Neural-network predictions (not calculations):

[ML-DFT-r2SCAN] Cu2Sn in Pnma: highest phonon frequency = 221 cm-1
[ML-r2SCAN+rVV10] AgScAs2Se6 in P-31c: highest phonon frequency = 306 cm-1
[ML-DFT-r2SCAN] Ag4UO5 in I4/m: highest phonon frequency = 702 cm-1
[ML-DFT-r2SCAN] Cu2CdSiTe2S2 in C2: highest phonon frequency = 473 cm-1
[ML-DFT-r2SCAN] F2TaO3 in C2/m: highest phonon frequency = 1235 cm-1
[ML-DFT-r2SCAN] CuInGaO4 in Cmcm: highest phonon frequency = 731 cm-1
[ML-DFT-r2SCAN] AcOI in P4/nmm: highest phonon frequency = 482 cm-1
[ML-DFT-r2SCAN] NdO2 in P-1: highest phonon frequency = 977 cm-1
[ML-DFT-r2SCAN] Ba4Sr2Mg3U3O18 in Pnnm: highest phonon frequency = 791 cm-1
[ML-DFT-r2SCAN] CsAgAc2F8 in P2/m: highest phonon frequency = 432 cm-1
[ML-DFT-r2SCAN] NbAs(SCN)4 in P21212: highest phonon frequency = 2130 cm-1
[ML-r2SCAN+rVV10] GePS in Pnna: highest phonon frequency = 466 cm-1
[ML-DFT-r2SCAN] Ca2O(SiN2) in R-3m: highest phonon frequency = 978 cm-1
[ML-r2SCAN+U] NaNiF3 in Pm-3m: highest phonon frequency = 590 cm-1
[ML-DFT-r2SCAN] Y3SnHf in Pm-3m: highest phonon frequency = 176 cm-1
[ML-DFT-r2SCAN] ZrAg3 in I4/mmm: highest phonon frequency = 192 cm-1
[ML-DFT-r2SCAN] GdCrOS2 in P21/m: highest phonon frequency = 585 cm-1
[ML-DFT-r2SCAN] Cd2TaO3 in C2/m: highest phonon frequency = 764 cm-1
[ML-r2SCAN+rVV10] Ba2LaAlS5 in Cmc21: highest phonon frequency = 488 cm-1
[ML-r2SCAN+U] Ca3O4 in Cmmm: highest phonon frequency = 719 cm-1
[ML-r2SCAN+U] MnFeTi(PO4)3 in R3c: highest phonon frequency = 1246 cm-1
[ML-r2SCAN+rVV10] SnICl in Pnma: highest phonon frequency = 236 cm-1
[ML-r2SCAN+U] CoGaCrO4 in Imma: highest phonon frequency = 710 cm-1
[ML-r2SCAN+U] SrPbGeO5 in C2/c: highest phonon frequency = 813 cm-1